Approximate values: calculated results with some random noise added.

Within approximate HSE06, the interfacial segregation energy relative to bulk GaN for Bi incorporated on the N sublattice at the In0.25Ga0.75N-on-GaN(0001) interface (2.85×10¹⁴ per cm²) comes to about -0.66 eV.
Note on sulfur replacing phosphorus complexed with nitrogen replacing phosphorus in zinc blende GaP: pair binding energy (positive = bound) for E_F at midgap with approximate HSE06 is -0.2 eV.
Note on Si incorporated on Al or Ga sites at the Al0.25Ga0.75N/GaN(0001) heterojunction interface (2.85×10¹⁴ per cm²): interfacial segregation energy relative to bulk GaN with approximate HSE06 is about 0.1 eV.
For S on N's site next to S on N's site in wurtzite AlN (P63mc), we find the approximate HSE06 pair binding energy (positive = bound) for neutral defects to be -0.2 eV.
The energy barrier for three-dimensional migration obtained with approximate r²SCAN for chlorine interstitial migration in rutile O2Ti (-1 charge state) (remark: r2SCAN's barrier changed by +0.42 eV from the smaller supercell to the larger, so it may not be converged in the cell's size; In r2SCAN another form that isn't compact lies up to 0.5 eV below the one that the barrier counts from) is 1.2 eV.
We consider the KTaO3–LaAl0.5Lu0.5O3 heterointerface (substrate: SrTiO3(001)), for which the approximate dielectric-dependent hybrid with spin–orbit coupling ΔE_v (KTaO3 relative to LaAl0.5Lu0.5O3) is -0.51 eV.
This section concerns tin replacing hafnium in baddeleyite-type HfO2, whose metastable transition level ε(−1/−2) measured down from the CBM in approximate HSE06 is 1.28 eV.
Here the ΔE_c (SnSb2Te4 relative to InSe) for SnSb2Te4 on InSe is given by approximate r2SCAN+rVV10 with HSE06 band edges as about -0.37 eV.
We consider a substitutional silicon atom complexed with a substitutional aluminum atom in diamond-cubic Ge (No. 227), for which the approximate HSE06 pair binding energy (positive = bound) for neutral defects is 0.33 eV.
Modelling the junction between the In0.5Al0.5P layer and the underlying (001)-oriented In0.5Ga0.5P with approximate HSE06, one finds that the ΔE_v (In0.5Al0.5P relative to In0.5Ga0.5P) is about -0.14 eV.
In the approximate r²SCAN description of Al migration by the interstitial mechanism in GaN (P63mc, wurtzite, charge +1), the E_m in the (0 0 1) plane is about 1.4 eV.
Estimated energy barrier for three-dimensional migration for Pt migration by the vacancy mechanism in TiC (Fm-3m, rock-salt, on Ti's site, paired with a vacancy of Ti) (remark: The search reached its limit of time before it had tried every likely hop, so a lower path is likelier than usual; In r2SCAN the search met a form with two or more host atoms on other elements' sites, 3.2 eV under the path's top; The C atoms round a vacancy of Ti can bond to each other in many ways, of which a search meets only some) (approximate r²SCAN): about 5.29 eV.
With approximate PBE0, the pair binding energy (positive = bound) for V_N^{0} + H_i^{-1} -> (V_N-H_i)^{-1} for an interstitial hydrogen atom complexed with a vacancy on the nitrogen sublattice in h-BN (No. 194) is about 1.73 eV.
As for zinc interstitial migration in diamond-cubic Ge (+2 charge state), the energy barrier for three-dimensional migration with approximate HSE06 comes out at about 0.4 eV.
In approximate HSE06, the transition level ε(−1/−3) measured from the VBM associated with the oxygen self-interstitial complexed with an interstitial hydrogen atom in hexagonal La2O3 (No. 164) (remark: the host may rearrange around H_i–O_i(-3); H_i–O_i(-3) may not be converged) is about 3.21 eV.
If you need the ΔSBH for electrons for Sb_Si at the a-Pt0.50Si0.50/Si contact (sample 2, plane 1, site 1, neighbours: 2 Pt, 2 Si), approximate r2SCAN (Ansatz, on VASP's structure) gives -0.17 eV.
